Surrogate-model predictions

With ML-estimated r2SCAN+rVV10, we obtain for R-3m PtCoO2(0001) on P-31m Ta2N(11-2-1) a work of separation (WoS) of 6.63 J m-2.
Calculations on Pb(001) on IrSi(011) (MnP structure) with ML-estimated r2SCAN+rVV10 (remark: this method has passed no lab check, and failed one on pairs that react) yield an interfacial cleavage energy of 1.5 J m-2.
With ML-estimated r2SCAN+rVV10, we obtain for I41/amd Sn(100) on I4/mmm WSi2(001) a work of separation (WoS) of 1.63 J m-2.
Calculations on Zn(0001) on Al-ended LiAlO2(101) (γ-LiAlO2 structure) with ML-estimated r2SCAN+rVV10 (remark: this method failed a lab check: a work of adhesion's change between two substrates) yield an interfacial cleavage energy of 0.79 J m-2.
Calculations on B2 TiTc(111) on top of 413 MAX phase AlTi4N3(0001) with ML-estimated r2SCAN+rVV10 yield a work of separation (WoS) of 4.66 J m-2.
Calculations on Pnma Co2Si(100) on Fm-3m BaS(100) with ML-estimated r2SCAN+rVV10 (remark: this method failed a lab check: work of separation) yield a work of separation (WoS) of 1.57 J m-2.
Calculations on cubic Ba3SnO(100) on top of hexagonal rhenium(10-10) with ML-estimated r2SCAN+rVV10 yield a work of separation (WoS) of 2.11 J m-2.
With ML-estimated r2SCAN+rVV10, we obtain for platinum(001) in contact with V-ended trivanadium silicide (001) (remark: this method has passed no lab check, and failed one on pairs that react) an interfacial cleavage energy of 5.93 J m-2.
Calculations on P41212 Ti5Si4(001) on P4/mcc TaTe4(100) with ML-estimated r2SCAN+rVV10 yield a work of separation (WoS) of 1.86 J m-2.
With ML-estimated r2SCAN+rVV10, we obtain for P21/c Co2Al9(101) on R-3m NaScO2(0001) (remark: this method failed a lab check: work of separation) a work of separation (WoS) of 1.44 J m-2.
With ML-estimated r2SCAN+rVV10, we obtain for I4/mmm BaO2(001) on C2/m As2Te3(001) a work of separation (WoS) of 0.5 J m-2.
Calculations on tetragonal molybdenum dioxide (001) on top of cubic sodium selenide (110) with ML-estimated r2SCAN+rVV10 (remark: this method failed a lab check: work of separation) yield a work of separation (WoS) of 0.96 J m-2.
With ML-estimated r2SCAN+rVV10, we obtain for tetragonal barium tungstate (001) on top of cubic magnesium aluminate (100) a work of separation (WoS) of 1.94 J m-2.
With ML-estimated r2SCAN+rVV10, we obtain for hexagonal Hf5Ge3(10-10) on top of orthorhombic strontium pyrotantalate (010) (remark: this method failed a lab check: work of separation) a work of separation (WoS) of 2.09 J m-2.
With ML-estimated r2SCAN+rVV10, we obtain for hexagonal ruthenium(10-10) on top of hexagonal tantalum diboride (0001) a work of separation (WoS) of 6.24 J m-2.
With ML-estimated r2SCAN+rVV10, we obtain for tetragonal Ta3B2(111) on top of cubic Co2MnSi(111) a work of separation (WoS) of 4.81 J m-2.
Calculations on AlB2-type yttrium disilicide (10-10) on top of titanium dioxide (100) (P42/mnm) with ML-estimated r2SCAN+rVV10 (remark: this method failed a lab check: work of separation) yield a work of separation (WoS) of 0.7 J m-2.
With ML-estimated r2SCAN+rVV10, we obtain for β-Mo2N(001) on top of rhombohedral LaCuO2(01-12) (remark: this method failed a lab check: work of separation) a work of separation (WoS) of 1.45 J m-2.
Calculations on Im-3m Nb(110) on P-3m1 Pd3P2S8(0001) with ML-estimated r2SCAN+rVV10 (remark: this method failed a lab check: work of separation) yield a work of separation (WoS) of 2.33 J m-2.
With ML-estimated r2SCAN+rVV10, we obtain for rhombohedral cadmium cyanamide (01-12) on top of orthorhombic Gd3GaO6(110) a work of separation (WoS) of 1.19 J m-2.
Calculations on B2 TbMg(100) on top of chalcopyrite copper aluminum ditelluride (110) with ML-estimated r2SCAN+rVV10 (remark: this method failed a lab check: work of separation) yield a work of separation (WoS) of 2.14 J m-2.
With ML-estimated r2SCAN+rVV10, we obtain for fcc copper(111) on top of cubic HfRu(100) a work of separation (WoS) of 3.79 J m-2.
Calculations on tetragonal zirconium dihydride (112) on top of orthorhombic nickel monosilicide (011) with ML-estimated r2SCAN+rVV10 yield a work of separation (WoS) of 3.18 J m-2.
Calculations on orthorhombic IrGe(101) on top of tetragonal PdHg(111) with ML-estimated r2SCAN+rVV10 yield a work of separation (WoS) of 2.4 J m-2.